Machine-learning estimates, not calculations

| crystal | method | remark | work of separation W_sep [J m⁻²] |
|---|---|---|---|
| AlO2H (100) with a NbIr3 (100) overlayer | ML-predicted r2SCAN+rVV10 | this method failed a lab check: work of separation | 1.1 |
| Na2HgO2 (001) with an Ag2ZnSnS4 (001) overlayer | ML-predicted r2SCAN+rVV10 | - | 0.5 |
| Bi3Se4 (0001) with a V2AlC (10-10) overlayer | ML-predicted r2SCAN+rVV10 | - | 1.3 |
| Na (110)/Sc-ended ScB2 (0001) (aluminium diboride type) interface | ML-predicted r2SCAN+rVV10 | this method has passed no lab check, and failed one on pairs that react | 1.1 |
| PbS (110) with a Nb4O5 (100) overlayer | ML-predicted r2SCAN+rVV10 | this method failed a lab check: work of separation | 1.9 |
| 4H SiC (11-20) with a Nb2Se3 (10-1) overlayer | ML-predicted r2SCAN+rVV10 | this method failed a lab check: work of separation | 0.6 |
| Pnma Co2Si(101) on R-3m KErTe2(0001) | ML-predicted r2SCAN+rVV10 | this method failed a lab check: work of separation | 0.5 |
| P-4m2 AlInAs2(112) [zincblende (110)] on I-42d CdGeAs2(110) | ML-predicted r2SCAN+rVV10 | - | 1.5 |
| Ti3AlC (100) with a WC (10-10) overlayer | ML-predicted r2SCAN+rVV10 | - | 4.6 |
| ZnGa2O4 (100) with a Cu3Au (100) overlayer | ML-predicted r2SCAN+rVV10 | this method failed a lab check: work of separation | 1.9 |
| NiS (11-20) with a Hf5Si3 (0001) overlayer | ML-predicted r2SCAN+rVV10 | - | 3.6 |
| SnTe (110) with an InTe (100) overlayer | ML-predicted r2SCAN+rVV10 | this method failed a lab check: work of separation | 0.5 |